At the ML-r2SCAN meta-GGA level, RhPd₃Cu₁₂ (P4̄2m) shows an interband imaginary permittivity ε″ at 0.5 eV of 57.
At the ML-r2SCAN meta-GGA level, Ti₂S₈Mo (C2/m) shows an interband imaginary permittivity ε″ at 0.5 eV of 5.8.